ML estimates (not simulated directly):

At the ML-r²SCAN+rVV10 level, monolayer TiS3 on Ru(0001) shows a work of separation without relaxation of 3.0 J/m2.

At the ML-r²SCAN+rVV10 level, the ZrC (100)/Bi₂Te₃ monolayer junction shows a work of separation without relaxation of 0.5 J/m2.

According to ML-r²SCAN+rVV10, monolayer WSe2 on Rh(110) has a work of separation without relaxation of 1.4 J/m2.

At the ML-r²SCAN+rVV10 level, the Pb (111)/HfS₂ monolayer junction shows a work of separation without relaxation of 0.5 J/m2.

At the ML-r²SCAN+rVV10 level, the Nb (110)/SnS₂ monolayer junction shows a work of separation without relaxation of 8.5 J/m2.

At the ML-r²SCAN+rVV10 level, the TaC (100)/MoSe₂ monolayer junction shows a work of separation without relaxation of 0.7 J/m2.

At the ML-r²SCAN+rVV10 level, monolayer ZrNCl on Ag(111) shows a work of separation without relaxation of 0.4 J/m2.

According to ML-r²SCAN+rVV10, the PdTe₂/GaS monolayer junction has a work of separation without relaxation of 0.2 J/m2.

According to ML-r²SCAN+rVV10, monolayer BiOCl on Au(110) has a work of separation without relaxation of 0.4 J/m2.

According to ML-r²SCAN+rVV10, the Pt (100)/TiS₃ monolayer junction has a work of separation without relaxation of 2.2 J/m2.

According to ML-r²SCAN+rVV10, the NbC (100)/HfS₂ monolayer junction has a work of separation without relaxation of 0.9 J/m2.

According to ML-r²SCAN+rVV10, the Td-MoTe₂/PtSe₂ monolayer junction has a work of separation without relaxation of 0.3 J/m2.

According to ML-r²SCAN+rVV10, the Cd (0001)/InSe monolayer junction has a work of separation without relaxation of 0.4 J/m2.

At the ML-r²SCAN+rVV10 level, the Au (100)/PtTe₂ monolayer junction shows a work of separation without relaxation of 1.1 J/m2.

At the ML-r²SCAN+rVV10 level, the Bi (0001)/InSe monolayer junction shows a work of separation without relaxation of 0.3 J/m2.

According to ML-r²SCAN+rVV10, monolayer ZrS2 on Mo(110) has a work of separation without relaxation of 2.5 J/m2.

According to ML-r²SCAN+rVV10, the Sb (01-12)/MoSSe monolayer (S side down) junction has a work of separation without relaxation of 0.4 J/m2.

According to ML-r²SCAN+rVV10, monolayer PtTe2 on Sn(100) has a work of separation without relaxation of 0.5 J/m2.

According to ML-r²SCAN+rVV10, the As (01-12)/HfS₂ monolayer junction has a work of separation without relaxation of 0.3 J/m2.

According to ML-r²SCAN+rVV10, the AuIn₂ (111)/ZrS₃ monolayer junction has a work of separation without relaxation of 0.4 J/m2.

According to ML-r²SCAN+rVV10, the IrO₂ (110)/antimonene monolayer junction has a work of separation without relaxation of 2.4 J/m2.

According to ML-r²SCAN+rVV10, monolayer ZrNCl on PdTe2 has a work of separation without relaxation of 0.2 J/m2.

According to ML-r²SCAN+rVV10, the As (0001)/GeS monolayer junction has a work of separation without relaxation of 0.3 J/m2.

At the ML-r²SCAN+rVV10 level, the As (0001)/PtTe₂ monolayer junction shows a work of separation without relaxation of 0.3 J/m2.

At the ML-r²SCAN+rVV10 level, monolayer PdS2 on Co(0001) shows a work of separation without relaxation of 2.2 J/m2.

According to ML-r²SCAN+rVV10, the Pt₃Sn (111)/MoS₂ monolayer junction has a work of separation without relaxation of 0.9 J/m2.

According to ML-r²SCAN+rVV10, the Sc (0001)/GaS monolayer junction has a work of separation without relaxation of 6.0 J/m2.

According to ML-r²SCAN+rVV10, the TaN (100)/SnO monolayer junction has a work of separation without relaxation of 1.6 J/m2.

At the ML-r²SCAN+rVV10 level, the PdBi₂/WSi₂N₄ monolayer junction shows a work of separation without relaxation of 0.3 J/m2.

At the ML-r²SCAN+rVV10 level, the ZrSiS/α-In₂Se₃ monolayer (octahedral In down) junction shows a work of separation without relaxation of 0.3 J/m2.

According to ML-r²SCAN+rVV10, the ZrC (100)/WSi₂N₄ monolayer junction has a work of separation without relaxation of 0.4 J/m2.

According to ML-r²SCAN+rVV10, the Ag (111)/SnS₂ monolayer junction has a work of separation without relaxation of 0.9 J/m2.